Wherever a method is named below, the value is a machine-learned estimate of what it would give, not a calculation or measurement. Some random noise has been added.

For the Mo(110)/Ti-ended PbTiO3(100) (tetragonal perovskite structure) interface after the addition of H at a dose of 1.1e15 cm^-2 (remark: this method failed a lab check: a work of adhesion's change between two substrates), the impurity-modified work of separation expected from estimated r2SCAN+rVV10 is about 0.8 J/m2.
With estimated r2SCAN, the work of separation after relaxation for the AgMg(110)/ZnTiO3(0001) (ilmenite structure) stack with S at an areal density of 11.3 nm^-2 between the layers (remark: not checked against measurements) is about 0.42 J/m².
The short answer is that the estimated r2SCAN relaxed adhesion energy (work per area to split the interface, minimized over which surface keeps the impurity) for a layer of Os(0001) on a substrate of WO3(001) (monoclinic tungsten trioxide structure) with a sheet density of 1.3e15 O atoms per cm² sandwiched between them (remark: not checked against measurements) is 0.1 J/m².
The entry for Sb(0001) on ruthenium diboride-type RuB2(110) with 5.3 atoms/nm² of C trapped beneath the film (remark: not checked against measurements) records the estimated r2SCAN relaxed work of separation (cost per unit area of detaching the film, with the impurity on the more favourable face) as 0.6 J/m2.
The estimated r2SCAN+rVV10 data give the relaxed work of separation (cost per unit area of detaching the film, with the impurity on the more favourable face) for Al(111) on Zr-ended ZrB2(0001) (aluminium diboride structure) with 4.9 atoms of Al per square nanometre between them (remark: this method has passed no lab check, and failed one on pairs that react) as 2.7 J/m2.
Estimated r2SCAN predicts the relaxed adhesion energy (work per area to split the interface, minimized over which surface keeps the impurity) for the In(101)-on-TiSi(001) (FeB structure) interface carrying Cl at an areal density of 5.9 nm^-2 (remark: not checked against measurements) to be 0.4 J/m².
If estimated r2SCAN+rVV10 is used for the Pd(001)/tugarinovite-type MoO2(-101) stack with Al at 0.45 monolayer coverage between the layers (remark: this method has passed no lab check, and failed one on pairs that react), the resulting relaxed work of separation (cost per unit area of detaching the film, with the impurity on the more favourable face) is 2.2 J/m².
Using estimated r2SCAN, we find that the work of separation after relaxation for the Cr(110)-on-NbB(111) (CrB structure) interface carrying 9.7e14 atoms/cm² of O (remark: not checked against measurements) is 2.0 J/m².
The entry for the Ag(111)/Mo-ended Mo3Si(001) (A15 structure) junction incorporating 4.2 S atoms per square nanometre (remark: this method has passed no lab check, and failed one on pairs that react) records the estimated r2SCAN+rVV10 work of separation as 1.0 J/m².
